A fitted model's guesses for possibly hypothetical materials (not calculations).

[ML-r2SCAN+rVV10] AgMg2AlS4 (Cmmm): hole effective mass = 0.78 m_e
[ML-r2SCAN+rVV10] C18H14ClNO3S (P-1): hole effective mass = 10.9 m_e
[ML-r2SCAN] CsKSn2O3 (R-3m): hole effective mass = 0.322 m_e
[ML-r2SCAN+U] SnCoIrO6 (P31c): hole effective mass = 4.3 m_e